Estimates, from a fitted model

Columns: ML-estimated band gap [electronvolts]; ML-estimated fusion temperature [kelvins]
CrInSe3: 0.90 1231
OsK2I6: 1.32 693
AgAl0.12Ga0.88O2: 2.62 1555
Eu$_{3}$Mg$_{3}$Si$_{2}$Sn$_{3}$S$_{16}$: 2.11 1259
Sr$_{2}$HgS$_{3}$: 2.60 1400
K$_{0.04}$Na$_{0.96}$H$_{2}$IO: 4.70 594
TmAu3O6: 1.88 1398
Zr0.0097Ti0.9553P0.068O1.967: 3.25 1816
NiO$_{0.04}$S$_{0.96}$: 0.38 1411
OsP$_{1.9}$Ge$_{0.1}$: 1.05 1764
Tl$_{2}$InAlSe$_{4}$: 1.59 1083
Na2Sn(AsS3)2: 1.90 749
AgBa(GeS$_{3}$)$_{2}$: 2.81 1076
BaZrS$_{1.12}$Se$_{1.88}$ (Pnma): 1.45 1675
Ce$_{2}$MoSeS$_{4}$: 1.19 1767
BaCd$_{3}$O$_{4}$ (Cmmm): 2.41 1618